Properties predicted by machine learning for possibly hypothetical materials:

Calculations on MnIn2Hf2S6 [C2/m] with ML-DFT (r2SCAN) yield a Debye temperature of 238 K.

Calculations on La2(SeO4)3 [C2/c] with ML-r2SCAN shifted to the HSE06 gap yield a Abbe number of 49.9.

With ML-DFT (r2SCAN), we obtain for Ba3NiGa3 [C2/m] a unscreened plasma energy of free electrons of 2.53 eV.

Calculations on Al6TeSe12 [P6_1] with ML-DFT (r2SCAN) yield a strongest infrared line of 320 cm-1.